Properties predicted by machine learning for known or invented materials.

[ML-r2SCAN meta-GGA] Sc2SbAs (space group #129): rigidity modulus = 45 GPa
[ML-r2SCAN meta-GGA] Er2Re4Mn3B6 (space group #166): rigidity modulus = 121 GPa
[ML-r2SCAN meta-GGA] Zn9Cu9Si5C14 (space group #4): rigidity modulus = 82 GPa
[ML-r2SCAN meta-GGA] RaRuO4 (space group #62): rigidity modulus = 14 GPa
[ML-r2SCAN meta-GGA] Hf3BeP2 (space group #62): rigidity modulus = 107 GPa
[ML-r2SCAN meta-GGA] NiGaO2 (space group #194): rigidity modulus = 73 GPa
[ML-DFT (PBEsol)] HfPt4Zn3 (space group #139): rigidity modulus = 76 GPa
[ML-r2SCAN meta-GGA] Ag3Au7Zn2 (space group P2/m): rigidity modulus = 24 GPa
[ML-r2SCAN meta-GGA] Ag2As2P2Pd7Au7 (space group #139): rigidity modulus = 26 GPa
[ML-r2SCAN meta-GGA] BaPt2Sn2 (space group #11): rigidity modulus = 24 GPa
[ML-r2SCAN meta-GGA] PbLa2PdO5 (space group #127): rigidity modulus = 41 GPa
[ML-r2SCAN+rVV10] Si3O2S2F4 (space group #14): rigidity modulus = 9 GPa
[ML-r2SCAN+U+rVV10] Fe5(TeO3)6Br2 (space group #1): rigidity modulus = 27 GPa
[ML-r2SCAN+U] CsMg(CrO4)2 (space group #147): rigidity modulus = 16 GPa
[ML-r2SCAN meta-GGA] Sc2GeS4 (space group #227): rigidity modulus = 17 GPa
[ML-r2SCAN meta-GGA] Sc3Ru3GeP2 (space group #189): rigidity modulus = 103 GPa
[ML-r2SCAN+rVV10] BiPd10Pt4 (space group #11): rigidity modulus = 48 GPa
[ML-r2SCAN+D4] BiAs (space group #166): rigidity modulus = 20 GPa
[ML-r2SCAN meta-GGA] TaNiSiCu (space group #119): rigidity modulus = 78 GPa
[ML-r2SCAN meta-GGA] MoAlSi (space group #131): rigidity modulus = 116 GPa
[ML-r2SCAN meta-GGA] Au4Tl2Sb (space group #2): rigidity modulus = 11 GPa
[ML-r2SCAN meta-GGA] Ni3Pt13 (space group #38): rigidity modulus = 71 GPa
[ML-r2SCAN meta-GGA] CuLa2N3 (space group #187): rigidity modulus = 60 GPa
[ML-r2SCAN meta-GGA] Ti5Au4Zn4 (space group #87): rigidity modulus = 45 GPa
[ML-r2SCAN meta-GGA] Mg7Sc2Ti14NiO32F16 (space group P-1): rigidity modulus = 71 GPa
[ML-r2SCAN meta-GGA] Zr3Bi3S3N2 (space group P3m1): rigidity modulus = 19 GPa
[ML-r2SCAN meta-GGA] Ca2Rh4IrSb3 (space group #115): rigidity modulus = 34 GPa
[ML-r2SCAN+rVV10] Li6PoO6 (space group #166): rigidity modulus = 44 GPa
[ML-r2SCAN meta-GGA] TaTiNi4Ru2Pt2 (space group #2): rigidity modulus = 105 GPa
[ML-r2SCAN+U] HfCr2O8 (space group #164): rigidity modulus = 19 GPa
[ML-r2SCAN+rVV10] AgIn4SnS8 (space group #160): rigidity modulus = 18 GPa
[ML-r2SCAN+rVV10] Sb15As5Se9 (space group #91): rigidity modulus = 17 GPa